Estimates, from a fitted model

For each compound: ML-estimated shear modulus [GPa]; ML-estimated atomic volume Ω [Å³]; ML-estimated bulk modulus [GPa]; ML-estimated thermal conductivity κ [W/(m K)]; ML-estimated heat of formation [eV/atom]
TiC$_{0.37}$N$_{0.63}$: 199 9.79 280 47.9 -1.54
SiGeMo: 159 14.33 190 17.6 -0.33
TmAlO$_{3}$: 124 9.98 210 6.9 -3.77
I4/mcm Sn$_{3}$B$_{5}$: 76 13.29 120 30.2 0.08
Ni$_{0.02}$Rh$_{1.98}$O$_{3}$: 90 10.46 240 16.4 -0.90
IrPd2Co: 87 13.72 220 67 0.02
Al$_{2}$AsH$_{7}$C$_{5}$NO$_{9}$: 13.7 11.30 21 2.42 -1.17
LaTbO$_{3}$: 67 15.37 140 2.17 -3.81